# Estimates from a network trained on simulations for materials that may not exist

formula; method; remark; work of separation [J/m^2]
film of CsN3(100) (I4/mcm) on ZnCuP(10-10) (P-62m); ML-r2SCAN+rVV10; this method failed a lab check; 0.55